Sb2O9Se2 (No. 92) | ML-r2SCAN | max. piezo charge constant d (shear mode) 6.7 pC/N
HfCu2BaSe2S2 (No. 5) | ML-r2SCAN+rVV10 and r2SCAN | max. piezo charge constant d (shear mode) 20.0 pC/N
VAlY3S7 (No. 173) | ML-r2SCAN and HSE06 | max. piezo charge constant d (shear mode) 8.3 pC/N
ScNb3V6O24 (No. 146) | ML-r2SCAN | max. piezo charge constant d (shear mode) 10.5 pC/N
KGaMo2O8 (I-4) | ML-r2SCAN | max. piezo charge constant d (shear mode) 16.5 pC/N
Sn2TeS3 (No. 8) | ML-r2SCAN+rVV10 and r2SCAN | max. piezo charge constant d (shear mode) 9.3 pC/N
EuAl2O7B2 (No. 155) | ML-r2SCAN | max. piezo charge constant d (shear mode) 5.3 pC/N
DyKSiS4 (No. 19) | ML-r2SCAN+rVV10 and r2SCAN | max. piezo charge constant d (shear mode) 3.25 pC/N
CaP6N8 (No. 44) | ML-r2SCAN | max. piezo charge constant d (shear mode) 16.1 pC/N
Al3TlRbCs3S8 (No. 9) | ML-r2SCAN+rVV10 and r2SCAN | max. piezo charge constant d (shear mode) 20.4 pC/N
InMg2CuS4 (No. 5) | ML-r2SCAN | max. piezo charge constant d (shear mode) 9.5 pC/N
Ge2SeS3 (Pm) | ML-r2SCAN+rVV10 and r2SCAN | max. piezo charge constant d (shear mode) 4.6 pC/N
NbVO4 (P21212) | ML-r2SCAN | max. piezo charge constant d (shear mode) 8.3 pC/N
LaCd2CuS4 (No. 121) | ML-r2SCAN+rVV10 and r2SCAN | max. piezo charge constant d (shear mode) 19.2 pC/N
MgInAgSnSe4 (P-4) | ML-r2SCAN | max. piezo charge constant d (shear mode) 32.4 pC/N
Zn2ZrO6 (No. 8) | ML-r2SCAN+U and HSE06 | max. piezo charge constant d (shear mode) 22.5 pC/N
Li2Ba2TeSeF2 (No. 99) | ML-r2SCAN | max. piezo charge constant d (shear mode) 3.03 pC/N
MnSrSnO4 (No. 107) | ML-r2SCAN+U and HSE06 | max. piezo charge constant d (shear mode) 8.0 pC/N
Fe2InCrN4 (No. 43) | ML-r2SCAN | max. piezo charge constant d (shear mode) 9.6 pC/N
Cr6Sb2AsP3O21 (Cm) | ML-r2SCAN+U and HSE06 | max. piezo charge constant d (shear mode) 9.9 pC/N
VAlLa3Se7 (No. 173) | ML-r2SCAN and HSE06 | max. piezo charge constant d (shear mode) 51 pC/N
NbSnYO6 (No. 102) | ML-r2SCAN | max. piezo charge constant d (shear mode) 5.6 pC/N
RhFS (No. 29) | ML-r2SCAN | max. piezo charge constant d (shear mode) 8.0 pC/N
GaNiSbO4 (No. 91) | ML-r2SCAN+U and HSE06 | max. piezo charge constant d (shear mode) 1.75 pC/N
BiInBeMgAs6 (No. 146) | ML-r2SCAN | max. piezo charge constant d (shear mode) 7.6 pC/N
ZrCr2NiO6 (No. 146) | ML-r2SCAN+U and HSE06 | max. piezo charge constant d (shear mode) 6.3 pC/N
ZnBe2S3 (No. 9) | ML-r2SCAN | max. piezo charge constant d (shear mode) 1.15 pC/N
BaTeF6 (No. 43) | ML-r2SCAN | max. piezo charge constant d (shear mode) 24.2 pC/N
TiBeGe2N4 (I-4) | ML-r2SCAN | max. piezo charge constant d (shear mode) 3.9 pC/N
Si3P4 (No. 215) | ML-r2SCAN | max. piezo charge constant d (shear mode) 3.8 pC/N
Si2SeS3 (No. 8) | ML-r2SCAN+rVV10 and r2SCAN | max. piezo charge constant d (shear mode) 5.0 pC/N
Be3Se2F2 (No. 199) | ML-r2SCAN+rVV10 and r2SCAN | max. piezo charge constant d (shear mode) 4.4 pC/N